- La2Rh (111) surface (space group #227): ML-r²SCAN surface formation energy 0.74 J m-2
- BaN4Ga2 (space group P42/mnm): ML-r²SCAN estimated E_gap 0.40 eV
- RuRh4In5 (space group #123): ML-r²SCAN bulk modulus B 175 GPa
- NbO2I (space group #40): ML-r²SCAN electronic part of the relative permittivity at the r²SCAN level 6.36